1. Tl2TcBr5Cl (space group I4mm): ML-r2SCAN+rVV10 m_h 1.74 m_e
2. I4/mcm CuAl2(110) on Im-3m Nb(100): ML-r2SCAN+rVV10 (remark: this method failed a lab check) interface separation energy 3.73 J m⁻²
3. B3 In2 Na5 O10 (space group I4/m, tetragonal), temperature: 300: ML-DFT-r2SCAN direction-averaged phonon thermal conductivity of the isotopically pure crystal at 300 K from the Boltzmann transport equation with r2SCAN 1.65 W/mK
4. Sc4RhF15 (space group R-3c), (11-20) surface: an ML model of the study of adsorption in HSE06 (starting from r2SCAN's structures) adsorption energy E_ads of CO calculated with the HSE06 hybrid functional -1.67 eV
5. cubic CaS(100)/monoclinic Y2Si2O7(110) interface: ML-r2SCAN+rVV10 (remark: this method failed a lab check) interface separation energy 0.78 J m⁻²
6. trigonal Te(10-10)/tetragonal InGaP2(112) [zincblende (110)], coincidence cell 2: ML-r2SCAN+rVV10 with HSE06 band edges valence-band offset (film minus the substrate) 0.63 eV
7. As6 Li3 Nb1 O30 Sr12 (space group P-1, triclinic): ML-r2SCANh (remark: without LO-TO splitting) highest Γ-point phonon frequency 861 cm-1
8. ordered BeGe0.5Si0.5As2 (space group I-4, tetragonal), P(Si) center: ML-r2SCAN with HSE06 band edges (remark: further charges may be stable) E(+/0) - E_VBM 1.14 eV
9. cubic ThN(100)/hexagonal MoS2(0001) interface: ML-r2SCAN+rVV10 (remark: this method failed a lab check) interface separation energy 1.32 J m⁻²
10. CoCa/a-HfSiO4 stack: ML-DFT-r2SCAN (remark: a learned potential made the glass; this method failed a lab check) effective work function of the metal on the dielectric 3.66 eV
11. Ge1 Si2 Ti1 Y2 (space group P-4m2, tetragonal): ML-DFT-r2SCAN intraband plasma frequency 2.72 eV
12. magnesium niobate (MgNb2O6) (space group Pbcn, orthorhombic), (001) facet, from the bulk band edges: ML-DFT-r2SCAN IP 7.88 eV
13. ordered In1.5Ga0.5O3 (space group R-3, rhombohedral), v(O)^0 center, O-rich: ML-DFT-r2SCAN formation enthalpy 4.27 eV
14. amorphous 56.2Ta2O5·25PbO·18.8ZrO2: ML-r2SCAN+rVV10 (remark: a learned potential made the glass) E_form -2.94 eV/atom
15. Co2 S2 Y7 (space group Imm2, orthorhombic), yttrium vacancy migration, path: the easiest: ML-r2SCAN on a learned potential's paths migration energy 0.82 eV
16. Ac2 Se1 Te2 (space group R-3m, rhombohedral), actinium vacancy migration, ion charge: 3, path: the easiest: ML-HSE06 on a learned potential's paths migration energy 1.42 eV
17. Ga1 N1 Ti3 (space group Pm, monoclinic): ML-DFT-r2SCAN average linear thermal expansion coefficient at 300 K 7.4 ppm/°C
18. B6 Mn2 Sc1(110) slab (space group I4/m, tetragonal): ML-DFT-r2SCAN electron work function 3.88 eV
19. amorphous Bi58Ta42 oxide: ML-r2SCAN+rVV10 (remark: a learned potential made the glass) E_form -2.21 eV/atom
20. Ba1 Cu2 Ge1 Se4 (space group P3_121, trigonal), K(Ba) center: ML-r2SCAN+rVV10 with HSE06 band edges (remark: further charges may be stable) E(0/−) - E_VBM 0.05 eV
21. β-Al0.75Ga1.25O3/β-Al0.5In0.5GaO3 heterojunction on β-Ga2O3(−201): an ML model of a dielectric-dependent hybrid with spin–orbit coupling (remark: this method failed a lab check) valence-band offset (first layer minus the second layer) -0.51 eV
22. cubic CaS(100)/fcc Cu(110) interface, coincidence cell 2: ML-r2SCAN+rVV10 (remark: this method failed a lab check) interface separation energy 1.18 J m⁻²
23. Rb4ZrO4 (space group P-1): ML-DFT-PBEsol incompressibility 29.5 GPa
24. Bi16 Fe1 O48 Zn7(010) slab (space group Fmmm, orthorhombic): ML-DFT-r2SCAN surface energy 0.80 J m⁻²
25. B4 Mo1 Nb2 V3(122) slab (space group Amm2, orthorhombic): an ML model of the study of adsorption in HSE06 (starting from r2SCAN's structures) adsorption energy E_ads of CO calculated with the HSE06 hybrid functional -2.55 eV
26. amorphous SiO2/HfO2 stack with a layer of radium oxide at a cation areal density of 3.6×10¹⁴ cm⁻²: ML-DFT-r2SCAN (remark: a learned potential made the glass; this method failed a lab check; the HfO2 is largely crystalline) ΔV_th -1.120 V
27. As3 Hg1 O8 (space group C2/c, monoclinic): ML-DFT-HSE06 (remark: without LO-TO splitting) highest Γ-point phonon frequency 918 cm-1
28. a-W21Ge33Se46: ML-r2SCAN+rVV10 (remark: a learned potential made the glass) mass per unit volume 6.50 g/cm^3
29. Pt(001) on YTaO4(010) (M′-fergusonite structure): ML-r2SCAN+rVV10 with HSE06 band edges n-type Schottky barrier 1.87 eV
30. amorphous Ag9Te63S28: ML-r2SCAN+rVV10 (remark: a learned potential made the glass) E_form 0.10 eV/atom
31. Hg1 La1 Sb2 (space group P4/nmm, tetragonal): ML-DFT-r2SCAN estimated VBM–CBM gap 0.00 eV
32. Bi1 Cs2 La1 S4 (space group R3m, rhombohedral): ML-r2SCAN+rVV10 conduction-band effective mass 0.51 m_e